Surrogate-model predictions

At the ML-HSE level, F on C's site next to interstitial Ni in C (Fd-3m) shows a pair binding energy ((F<sub>C</sub>–Ni<sub>i</sub>)′′ from F<sub>C</sub>′ + Ni<sub>i</sub>′, energy cost of separating the pair) of 3.88 eV.
According to estimated HSE, an In-for-Ga substitution neighboring a Na-for-Ga substitution in gallium monoarsenide has a pair binding energy ((In<sub>Ga</sub>–Na<sub>Ga</sub>)′ from In<sub>Ga</sub><sup>×</sup> + Na<sub>Ga</sub>′, energy cost of separating the pair) of 0.03 eV.
At the ML-predicted HSE level, a Be-for-B substitution neighboring a F interstitial in cubic boron nitride shows a pair binding energy (Fermi energy at the conduction band edge, energy cost of separating the pair) of -0.48 eV.
At the ML-HSE level, a Si vacancy defect neighboring a F interstitial in α-quartz silicon(IV) oxide (P3<sub>2</sub>21) (remark: shallow levels aren't counted) shows a (+1/0) donor level above the valence band of 1.54 eV.
According to ML-predicted HSE, a Co interstitial neighboring a K interstitial in 3C-carborundum has a pair binding energy ((Co<sub>i</sub>–K<sub>i</sub>)<sup>•••</sup> from Co<sub>i</sub><sup>••</sup> + K<sub>i</sub><sup>•</sup>, energy cost of separating the pair) of -0.76 eV.
According to ML-estimated HSE, an I-for-O substitution neighboring a Zr-for-Hf substitution in ferroelectric orthorhombic hafnium(IV) oxide has a pair binding energy ((I<sub>O</sub>–Zr<sub>Hf</sub>)<sup>•••••</sup> from I<sub>O</sub><sup>•••••</sup> + Zr<sub>Hf</sub><sup>×</sup>, energy cost of separating the pair) of 0.11 eV.
According to ML-estimated HSE, a F-for-O substitution neighboring a Re-for-Si substitution in disilicon dinitride oxide (Cmc2<sub>1</sub>) has a pair binding energy ((F<sub>O</sub>–Re<sub>Si</sub>)<sup>•</sup> from F<sub>O</sub><sup>•</sup> + Re<sub>Si</sub><sup>×</sup>, energy cost of separating the pair) of 0.84 eV.
At the ML-estimated HSE level, a N-for-O substitution neighboring a Sn-for-Al substitution in alpha-aluminum(III) oxide (R-3c) shows a pair binding energy ((N<sub>O</sub>–Sn<sub>Al</sub>)′′ from N<sub>O</sub>′ + Sn<sub>Al</sub>′, energy cost of separating the pair) of -0.38 eV.
At the ML-estimated r²SCAN level, H migration by the interstitial mechanism in GeO2 (P3121) (α-quartz, charge -1) shows a migration barrier of 0.56 eV.
According to estimated HSE, an Y-for-Zr substitution neighboring a Cl interstitial in monoclinic zirconium(IV) oxide (P2<sub>1</sub>/c) has a pair binding energy ((Y<sub>Zr</sub>–Cl<sub>i</sub>)<sup>•</sup> from Y<sub>Zr</sub>′ + Cl<sub>i</sub><sup>••</sup>, energy cost of separating the pair) of 0.86 eV.
At the ML-r²SCAN level, Mn migration by the interstitial mechanism in ZnSe (F-43m) (zinc-blende, charge +2) shows a migration barrier of 0.57 eV.
According to estimated HSE, interstitial Si neighboring a vanadium interstitial in elemental silicon has a pair binding energy ((Si<sub>i</sub>–vanadium<sub>i</sub>)′ from Si<sub>i</sub>′ + vanadium<sub>i</sub><sup>×</sup>, energy cost of separating the pair) of 2.45 eV.